Crystal  Space group  System  Functional  Remark  Result
TlAuO2  Imma  (001) surface  ML-RPBE  -  H adsorption energy (RPBE) -0.8 eV
KTa3N5  Cmcm  (010) surface  ML-r2SCAN  -  DFT-r2SCAN adsorption energy of atomic oxygen -0.8 eV
K6SrSi5Bi2O17  P-1  -  ML-HSE06  -  estimated electronic band gap 5.0 eV
FeBa5Sb3  Amm2  antimony vacancy  ML-HSE06  further charges may be stable  (0/+1) level relative to the valence band maximum 0.8 eV
Ba2PdHfO6  Fm-3m  -  ML-r2SCAN+rVV10, without spin-orbit coupling, over all directions  -  CBM effective mass 0.5 m0
CsMnP4O12  P21  -  ML-r2SCAN  without LO-TO splitting  highest Γ-point phonon frequency 1339 cm-1
Mo(OH)2  P-3m1  -  ML-r2SCAN+U+rVV10  without LO-TO splitting  highest Γ-point phonon frequency 3151 cm-1
FeBaRb2H6  P1  -  ML-DD-RSH-CAM with spin-orbit coupling  -  estimated electronic band gap 4.4 eV